Learned estimates of DFT results for materials that may not exist (not calculations).

Q: What does ML-HSE06 give for KMgCl3 (space group P4/mbm, no. 127)?
A: The ε_inf is 2.7.

Q: What does ML-HSE06 give for Ca3Te2O9 (space group C2/c, no. 15)?
A: The ε_inf is 3.5.